Surrogate-model predictions

formula	space group	method	result
orthorhombic NiCu3	Imm2	ML-r²SCAN	lowest plasma frequency 5.83 eV
Y3ScC6N12	R3m	ML-r2SCANh	volume 15.5 Å³ per atom
Sr3SiO5 (110) [P4/ncc]/BN (100) [F-43m] heterostructure, fit 2	-	ML-r2SCAN+rVV10 with HSE06 band edges	conduction offset (film less substrate) -1.01 eV
SrPtF6	P212121	ML-r2SCAN+U shifted to the HSE06 gap	predicted onset above band gap 0.111 eV